Estimates, from a fitted model

For each compound: ML-estimated band gap [electron-volts]; ML-estimated enthalpy of formation ΔH_f [eV/at.]
Mo₀.₆₉W₀.₃₁S₁.₅Se₀.₅: 1.86 -0.90
K3 O19 Ta7 [P6₃/m]: 4.05 -2.99
C4 K1 N6 Sb1: 4.15 0.22
La6MgSi0.4Ge1.6S14: 2.72 -1.93
NNb0.9O0.89Sb0.1: 1.96 -1.76
Bi4 Cd7 Se13: 0.97 -0.48
Ba₀.₃₇Hg₀.₆₃Se [F4̄3m]: 1.31 -1.03
K₀.₉Cs₂.₁EuCl₆ [Fm3̄m]: 3.15 -2.40
ZnSe₀.₉Te₀.₁: 2.44 -0.83
Ba1 Cs1 F1 O3 Si1: 6.55 -3.22
As1 Ge1 Na1: 0.89 -0.35
Rb₂TiCl₅.₂₅I₀.₇₅ [Fm3̄m]: 1.67 -1.94
Li₀.₁₉Zn₀.₉Ge₁.₁Ga₀.₈₁N₃: 3.13 -0.49
Cu3 Gd2 N1 O5: 2.31 -1.97
Ag1 As2 P1 Se10: 1.64 -0.08
K₁.₃Na₀.₇PtI₆: 1.35 -0.79
Ce₀.₇₄La₀.₂₆O₁.₈₈₅: 3.24 -3.80
CsSc0.92Al0.08Mo2O8: 3.81 -2.48
In1 Se5 Sm1 Zn2: 1.95 -1.13
P1 S1 Tm1: 1.15 -1.71
Hf₀.₉₄Sn₀.₀₆O₂: 5.71 -3.78
Li₁.₈Ag₀.₂ZnSnSe₄: 1.72 -0.85
Cu₂Zn₀.₉Cd₀.₁SnS₄: 1.50 -0.59
Ga1 Li3 Sb2 [P2₁/c]: 0.84 -0.52
Dy3 N4 P1 Se1 [I4/mcm]: 2.37 -1.70
In1 O2 Rb1: 3.63 -1.82
Cu1 Ge1 K1 Te3: 0.57 -0.43
Cd1 La2 Mn1 O6: 1.96 -2.80
Ag1 F6 S2 Sb1: 3.16 -1.62
Cl2 O11 Ti6: 3.06 -3.09
Dy0.63VLu0.37O4 [I41/amd]: 3.64 -3.16
Sb2 Te4 Tm1: 0.36 -0.58